Estimated by a model fitted to DFT

| crystal | theory | remark | work of separation W_sep [J m-2] |
|---|---|---|---|
| Pbam Ti9Se2(100) on P3221 SiO2(10-10) | estimated r2SCAN+rVV10 | this method failed a lab check: work of separation | 3.43 |
| Mo3Te4(10-11) grown on Y2C(0001) | estimated r2SCAN+rVV10 | - | 2.31 |